Approximate values from a learned model for materials that may not exist (not calculations)

With ML-r2SCAN, we obtain for non-crystalline Si0.42Sr0.3Mg0.28O1.42 (remark: a learned potential made the glass) a predicted gap with tail states of 4.2 eV.

With ML-r2SCAN, we obtain for dithallium trisulfide (Tl2S3) (Cc) a formation energy of -0.2 eV/atom.

With ML-r²SCAN+rVV10 with HSE06 band edges, we obtain for monolayer MoTe2 on CoSi2(111) (remark: this method failed a lab check) an electron barrier of 1.1 eV.

With ML-r2SCAN, we obtain for Ni3Y on amorphous Al2O3 (remark: a learned potential made the glass; this method failed a lab check) an effective work function of 3.7 eV.

With ML-r²SCAN with hybrid band edges, we obtain for the a-Ti0.9La0.1O1.95–3C-SiC interface (remark: a learned potential made the glass; this method failed a lab check) an electron barrier of 0.9 eV.

Calculations on NaTa0.25Sb0.75O3/KSbO3 on CaTiO3(001) with an ML model of a dielectric-dependent hybrid + SOC (remark: this method failed a lab check) yield an electron barrier from the first layer into the second of -2.7 eV.

With ML-r2SCAN, we obtain for copper strontium tin selenide (SrCu2SnSe4) (I-4) a shear modulus of 13 GPa.

Calculations on WCo6Al5 (Cmmm) with ML-r2SCAN yield a shear modulus of 117 GPa.

With ML-r2SCAN, we obtain for Zr4C2PCl2 (P6_3/mmc) a bulk modulus of 61 GPa.

With ML-r²SCAN+rVV10, we obtain for an arsenic(0001) contact to 1L-PdSe2 a unrelaxed work of separation of 0.3 J/m².

With ML-r²SCAN+rVV10, we obtain for LiInGe (F-43m) a bulk modulus of 52 GPa.

With ML-r²SCAN+rVV10, we obtain for the (310) facet of Ca4YSbTe4 (I4/m) (from the bulk band edges) an ionization potential of 4.2 eV.

Calculations on barium lithium orthosilicate (Li2BaSiO4) (P6_3cm) with ML-HSE06 yield a predicted band gap of 6.1 eV.

Calculations on an amorphous SiO2/HfO2 stack with an oxide layer whose cations are 75% tantalum and 25% indium with ML-r2SCAN (remark: a learned potential made the glass; this method failed a lab check; the HfO2 is largely crystalline) yield a threshold shift of -0.16 V.

With ML-r²SCAN+D3, we obtain for non-crystalline Ge0.42Si0.08Te0.46Se0.04 (remark: a learned potential made the glass) a formation energy of 0.0 eV/atom.

With ML-HSE06 + SOC, we obtain for the interface of SiGe (Ge fraction 0.15625) with SiGe (Ge fraction 0.375) (substrate: Ge(001)) (remark: this method failed a lab check) a hole barrier from the first layer into the second of -0.1 eV.

Calculations on Ru63Sb (Fmm2) with ML-r2SCAN yield a bulk modulus of 337 GPa.

Calculations on ordered Hf2.625Ti0.375S2 (Fdd2) with ML-r²SCAN+rVV10 (remark: without LO-TO splitting) yield a highest zone-center phonon of 396 cm-1.

With ML-r²SCAN with HSE06 band edges, we obtain for a phosphorus dopant on a sulfur site in AgHg2AlS4 (I-42m) (remark: further charges may be stable) a transition level above valence band (0/-1) of 0.9 eV.

Calculations on P63/mmc MoSe2(0001) on P21/m V2O5(001) with ML-r²SCAN+rVV10 with HSE06 band edges yield a valence offset (film less substrate) of 2.4 eV.

With ML-r²SCAN+rVV10, we obtain for the (110) surface of Rb4SiS4 (P42/nmc) an ionization potential of 3.5 eV.

Calculations on In on Ac's site in AcInO2 (P63/mmc) with ML-HSE06 (remark: further charges may be stable) yield a transition level above valence band (+1/0) of 0.3 eV.

Calculations on the a-HfO2–Ga3Ir interface, with 4.5 interfacial O atoms per nm² with ML-r2SCAN (remark: a learned potential made the glass; this method failed a lab check) yield an effective work function of 4.4 eV.

Calculations on the (001) facet of La9Y2Sc (P4/mmm) with ML-r2SCAN yield a work function of 2.9 eV.

Calculations on La2CoMnAl4 (P2_1/m) with ML-r2SCAN yield a bulk modulus of 68 GPa.

With ML-r2SCAN, we obtain for Be7SiN6 (C222) (remark: without LO-TO splitting) a highest zone-center phonon of 998 cm-1.

With ML-r²SCAN+rVV10, we obtain for Sr6La6YNi8As2 (Pca21) a formation energy of -0.4 eV/atom.

Calculations on P2_12_12_1 KAs(001) covered by Pm-3m LuPd(110) with ML-r²SCAN+rVV10 with HSE06 band edges (remark: this method failed a lab check) yield an electron barrier of 0.6 eV.

With ML-r²SCANh, we obtain for Li2YS3 (P-1) an electronic permittivity of 4.8.

With ML-r²SCAN, quasi-harmonic to first order, we obtain for BeWO4 (P3121) a mean linear thermal expansion at 300 K by r2SCAN of 16 10⁻⁶/K.

Calculations on Sm2ScInO6 (P2) with ML-r2SCAN yield a bulk modulus of 164 GPa.

Calculations on an amorphous SiO2/HfO2 stack with an oxide layer whose cations are 75% polonium and 25% calcium with ML-r2SCAN (remark: a learned potential made the glass; this method failed a lab check; the HfO2 is largely crystalline) yield a threshold shift of -0.87 V.